Approximate values from a learned model for real and hypothetical materials

According to ML-r²SCAN, trigonal WLa₂O₆ (space group P-3c1) has a bulk modulus B of 134 GPa.

According to ML-r²SCAN, monoclinic Au₈CuSb₂ (space group C2/m) has a bare plasma frequency ω_pl of 5.1 eV.

According to ML-r2SCAN with HSE06's shift, amorphous Zr₁₇.₆Sc₆.₅Ti₅.₂Hf₅.₂O₆₅.₆ (remark: a learned potential made the glass; this method failed a lab check) has a predicted optical gap E_opt from Tauc extrapolation of 4.5 eV.

At the ML-r²SCAN level, hexagonal Ni₃Pd₂Sr (space group P6/mmm) shows a formation energy from the elements of -0.2 eV/atom.